{"formula": "monoclinic ZrTe2O8", "sg": "#12", "case": "niobium atom occupying a zirconium lattice site", "xc": "ML-r2SCAN+rVV10 with HSE06 band edges", "remark": "further charges may be stable", "acceptor level (0/-) above Ev [eV]": 3.27}
{"formula": "rhombohedral Ba2ThPoO6", "sg": "#148", "case": "oxygen monovacancy", "xc": "ML-HSE", "remark": "further charges may be stable", "acceptor level (0/-) above Ev [eV]": 2.94}
{"formula": "orthorhombic TlBO2", "sg": "#62", "case": "oxygen monovacancy", "xc": "ML-DD-RSH-CAM", "remark": "further charges may be stable", "acceptor level (0/-) above Ev [eV]": 4.23}
{"formula": "cubic Pr3Au3Bi4", "sg": "#220", "case": "gold-on-praseodymium antisite", "xc": "ML-r2SCAN+rVV10 with HSE06 band edges", "remark": "further charges may be stable; 4f levels left out", "acceptor level (0/-) above Ev [eV]": 0.05}